(001) V(OH)F surface in P2₁2₁2₁ by ML-r²SCAN+U → surface energy 0.73 J/m2
Fr₂NaErF₆ in Fm3̄m by ML-HSE06 hybrid DFT → electronic permittivity 2.28
I4/mcm TiSb2(110) on Fd-3m CoCr2O4(100) by ML-r²SCAN+rVV10 with HSE06 band edges (remark: this method failed a lab check) → electron barrier 1.72 eV
ordered In₀.₅Ga₀.₅P in P4̄m2, Si substitutional on Ga, in the growth that favours it most by ML-r²SCAN with HSE06 band edges (remark: further charges may be stable) → formation energy with Fermi level in mid gap 0.14 eV
Be₁₆Ti₇SiO₃₂ in C2/m by ML-r²SCANh → estimated band gap 3.85 eV
VNbB₄ in P6/mmm by ML-r2SCAN meta-GGA → shear modulus 235 GPa
RaGeTeO₆ in P312 by ML-r2SCAN meta-GGA → hole mass 4.8 m_e
GaAl₂P₃ in Cc, Co substitutional on Al, in the growth that favours it most by ML-r²SCAN with HSE06 band edges (remark: further charges may be stable) → formation energy with Fermi level in mid gap 1.58 eV
Si₁₅As₃Te₈₂ glass by ML-r²SCAN with HSE06's shift (remark: a learned potential made the glass; this method failed a lab check) → estimated Tauc gap 0.74 eV
titanium dioxide (112) (I4₁/amd) covered by lithium oxide (111) (Fm3̄m) by ML-r²SCAN+rVV10 with HSE06 band edges → valence offset (film less substrate) 2.47 eV
LuSeF in P2₁/m, Y substitutional on F by ML-r²SCAN with HSE06 band edges (remark: further charges may be stable) → transition level above valence band (0/-1) 2.50 eV
CaSO4 in Pnma by ML-r²SCAN+rVV10 → shear modulus 35.5 GPa
Hf₁₂Ta₆Si₉Bi₃Te₁₂P₂ in Cm by ML-r2SCAN meta-GGA → bulk modulus 48.7 GPa
BaCo₃N₂ in P3̄m1, neutral vacancy on the N sublattice, N-rich by ML-DFT-LDA → formation energy 1.87 eV
C₂₄H₃₄Cl₄Ag₂O₄Th in P1̄ by ML-r²SCAN+rVV10 → hole mass 10.4 m_e
strontium telluride (100) (Fm3̄m)/bismuth telluride (0001) (R3̄m) interface by ML-r²SCAN+rVV10 (remark: this method failed a lab check) → work of separation 0.32 J/m²